Machine-learning estimates, not calculations

ML-HSE06 run on IGZO (space group P2/m, monoclinic), (Gaᵢ–Sn(In)) defect complex, ordered alloy finished: association energy (> 0 is attractive) for neutral defects = -0.31 eV